Surrogate-model predictions

- orthorhombic Ru5Si3 (110) on top of cubic RbBr (110): ML-predicted r2SCAN+rVV10 (remark: this method failed a lab check: work of separation) work of separation 0.69 J/m²
- hexagonal ScB2 (11-20) on top of hexagonal MgB2 (10-10): ML-predicted r2SCAN+rVV10 work of separation 4.43 J/m²
- tetragonal YSi2 (103) on top of face-centered cubic Rh (100): ML-predicted r2SCAN+rVV10 work of separation 5.22 J/m²
- B2 LiTl (100) on top of cubic CdTe (110): ML-predicted r2SCAN+rVV10 (remark: this method failed a lab check: work of separation) work of separation 0.91 J/m²
- monoclinic Ni5Ge3 (100) on top of cubic perovskite RbCaF3 (110): ML-predicted r2SCAN+rVV10 (remark: this method failed a lab check: work of separation) work of separation 0.7 J/m²
- P4/nmm ZrS(001) on Pnnm OsP2(010): ML-predicted r2SCAN+rVV10 (remark: this method failed a lab check: work of separation) work of separation 1.29 J/m²
- orthorhombic Cu2GeTe3 (010) on top of cubic ZnGa2O4 (110): ML-predicted r2SCAN+rVV10 (remark: this method failed a lab check: work of separation) work of separation 0.9 J/m²
- cubic LaAlO3 (110) on top of cubic BN (110): ML-predicted r2SCAN+rVV10 work of separation 1.87 J/m²
- tetragonal YSi2 (103) on top of B2 PrHg (110): ML-predicted r2SCAN+rVV10 work of separation 1.72 J/m²
- tetragonal FePt (101) on top of tetragonal Ta5Si3 (110): ML-predicted r2SCAN+rVV10 work of separation 4.17 J/m²
- Cmcm ZrSi2(001) on Im-3m Ra(100): ML-predicted r2SCAN+rVV10 work of separation 1.09 J/m²
- hcp Er (0001) on top of tetragonal YB4 (100): ML-predicted r2SCAN+rVV10 work of separation 3.08 J/m²
- Pnma GeS(100) on P63mc BeO(10-10): ML-predicted r2SCAN+rVV10 work of separation 0.5 J/m²
- tetragonal CaHCl (001) on top of orthorhombic Sb2S3 (100): ML-predicted r2SCAN+rVV10 work of separation 0.22 J/m²
- D8m V5Si3 (100) on top of tetragonal BiOI (001): ML-predicted r2SCAN+rVV10 (remark: this method failed a lab check: work of separation) work of separation 1.08 J/m²
- hexagonal Zn (0001) on top of orthorhombic PtSi (100): ML-predicted r2SCAN+rVV10 work of separation 2.02 J/m²
- FeB-type TiB (210) on top of antifluorite Ir2P (100): ML-predicted r2SCAN+rVV10 work of separation 5.73 J/m²
- hexagonal TaS2 (0001) on top of α-Al (110): ML-predicted r2SCAN+rVV10 work of separation 1.56 J/m²
- tetragonal TiAl3 (001) on top of cubic HoTl (100): ML-predicted r2SCAN+rVV10 work of separation 2.89 J/m²
- B1 CdO (100) on top of cubic C (111): ML-predicted r2SCAN+rVV10 work of separation 1.66 J/m²
- P63/mmc MoS2(0001) on R-3m KLaTe2(11-20): ML-predicted r2SCAN+rVV10 work of separation 0.31 J/m²
- hexagonal Hf (10-10) on top of monoclinic Ba3P14 (010): ML-predicted r2SCAN+rVV10 (remark: this method failed a lab check: work of separation) work of separation 3.38 J/m²
- tetragonal CrO2 (110) on top of trigonal Zr5Te6 (10-11): ML-predicted r2SCAN+rVV10 work of separation 1.64 J/m²
- P63/mmc Sr(0001) on P63/mmc K3As(10-10): ML-predicted r2SCAN+rVV10 (remark: this method failed a lab check: work of separation) work of separation 0.33 J/m²